# Properties predicted by machine learning for real and hypothetical materials (not simulated directly)

The neutral V_Se defect in ScGeSe3 (P-31c) (Se-rich conditions) was studied in ML-HSE06+D3, where its formation energy equals 2.18 eV.
the Ca3Pd4P4(112) surface (Pmmm) was studied in an ML model of the study of adsorption in HSE06 (starting from r2SCAN's structures), where its energy of chlorine adsorption with the Heyd–Scuseria–Ernzerhof (HSE06) functional equals -1.58 eV.